Estimates from a network trained on simulations for materials that may not exist

With ML-r²SCAN+rVV10, we obtain for P63/mmc V2AlC(0001) on R-3c Ga2O3(0001) a shortest interatomic distance across the interface of 2.1 angstrom.
Calculations on hexagonal WS2 (0001) on top of tetragonal FeF2 (001) with ML-r²SCAN+rVV10 yield a shortest interatomic distance across the interface of 2.8 angstrom.
Calculations on cubic YIr2 (111) on top of antiperovskite K3OI (100) with ML-r²SCAN+rVV10 yield a shortest interatomic distance across the interface of 2.1 angstrom.
With ML-r²SCAN+rVV10, we obtain for Pm-3m BaNbO3(111) on Cmce KO(111) a shortest interatomic distance across the interface of 2.3 angstrom.